These calculated values have been blurred a little, so none is exact.

For the metastable (-/2-) double acceptor level above the valence band for a pair made of a F interstitial and a La substitutional on Zr in monoclinic zirconium(IV) oxide, the approximate HSE06 value is about 1.6 eV.
At the approximate r2SCAN+rVV10 with HSE06 band edges level, the valence-band offset (bottom layer minus the top layer) for a vertical BN/MoSi2N4 heterostructure of monolayers (remark: this method failed a lab check: barrier for holes) is 0.0 eV.
Note on Na diffusing interstitially in bixbyite yttrium sesquioxide (Ia-3, charge state +1): migration barrier for 3D diffusion with approximate r2SCAN is 0.9 eV.
Using approximate r2SCAN+rVV10 with HSE06 band edges, we find that the conduction-band offset (top layer minus the bottom layer) for a vertical Cu2WS4/InSe heterostructure of monolayers is about 0.50 eV.
The entry for B substituting for Ge in plane 3 (site 2, 4 Ge neighbors) at the a-Ti0.50Ge0.50/Ge interface, sample 1 records the approximate HSE06+SOC ΦBn shift as about 0.33 eV.
Turning to a pair made of a H interstitial and a Ge substitutional on Ga in monoclinic gallium sesquioxide, the approximate r2SCAN binding energy Eb (positive if bound) for (Ge_{Ga}-H_{i})^2+ from Ge_{Ga}^+ + H_{i}^+ amounts to about -0.2 eV.
The mean segregation energy ΔE_seg per point defect obtained with approximate r2SCAN (VASP, on a learned potential's structure, cutoff ev: 450, grain ang: 14, mesh ang: 32, relaxed ang: 10, semicore: True) for a Σ5(210) rhodium grain boundary with sulfur occupying interstitial position 1 is -2.0 eV.
Going by approximate r2SCAN, the migration barrier for 3D diffusion for diffusion of Ga-site Al via Ga vacancies in zinc-blende gallium(III) antimonide (F-43m, charge state -3) should be 1.8 eV.
For the Ru (10-15) grain boundary with S at interstitial site 1, we find the approximate r2SCAN mean segregation energy ΔE_seg per point defect to be -2.2 eV.
Property: ΦBn shift; system: the a-Ti0.33(Si,Ge)0.67/Si0.5Ge0.5 interface with B replacing Ge at site 1 of the amorphous film (1 Ti and 4 Ge neighbours, sample 2); approximate HSE06+SOC (Ansatz) value: 0.24 eV.
